Surrogate-model predictions

palladium diantimonide (100) covered by titanium aluminide (110) by ML-r²SCAN+rVV10 -> work of separation 2.08 J/m²
LaRh₂(100) covered by Nb₆C₅(110) by ML-r²SCAN+rVV10 -> work of separation 3.63 J/m²
hafnium disulfide (0001) covered by ScNi₂(111) by ML-r²SCAN+rVV10 (remark: this method failed a lab check: work of separation) -> work of separation 1.62 J/m²
dititanium oxide (0001) covered by Ni₂In₃(0001) by ML-r²SCAN+rVV10 -> work of separation 3.19 J/m²
yttrium oxyfluoride (0001) covered by Pd₂₀Te₇(112̄0) by ML-r²SCAN+rVV10 (remark: this method failed a lab check: work of separation) -> work of separation 0.38 J/m²
cubic copper(I) iodide (100) covered by barium zincate (011̄2) by ML-r²SCAN+rVV10 -> work of separation 0.87 J/m²
TiTc(111) covered by lanthanum tristannide (111) by ML-r²SCAN+rVV10 -> work of separation 3.02 J/m²
lead metaantimonate (112̄0) covered by rhenium(0001) by ML-r²SCAN+rVV10 (remark: this method failed a lab check: work of separation) -> work of separation 2.83 J/m²
lithium fluoride (100) covered by Ti₃InN(100) by ML-r²SCAN+rVV10 (remark: this method failed a lab check: work of separation) -> work of separation 0.41 J/m²
BaMg₂Sb₂(101̄1) covered by hafnium carbide (100) by ML-r²SCAN+rVV10 (remark: this method failed a lab check: work of separation) -> work of separation 0.79 J/m²
tin dioxide (101) covered by tin(100) by ML-r²SCAN+rVV10 (remark: this method failed a lab check: work of separation) -> work of separation 1.26 J/m²
W(110) on Ta2Si(112) (CuAl2 structure) by ML-r²SCAN+rVV10 (remark: this method has passed no lab check, and failed one on pairs that react) -> work of separation 4.84 J/m²
indium monoselenide (0001) [P6̄m2] covered by zirconium carbide (100) by ML-r²SCAN+rVV10 (remark: this method failed a lab check: work of separation) -> work of separation 0.53 J/m²
bismuth oxyselenide (112) covered by nickel tungstate (120) by ML-r²SCAN+rVV10 -> work of separation 0.79 J/m²
Ba₂OTe(001) covered by YNi₂(100) by ML-r²SCAN+rVV10 (remark: this method failed a lab check: work of separation) -> work of separation 1.14 J/m²
cadmium uranate (010) covered by SmRh(100) by ML-r²SCAN+rVV10 (remark: this method failed a lab check: work of separation) -> work of separation 3 J/m²